Surrogate-model predictions

estimated r²SCAN+rVV10 run on Fm-3m rhodium (100) on top of Aem2 Bi2TeO5 (100) (remark: this method failed a lab check: work of separation) finished: ideal work of separation = 1.41 J m-2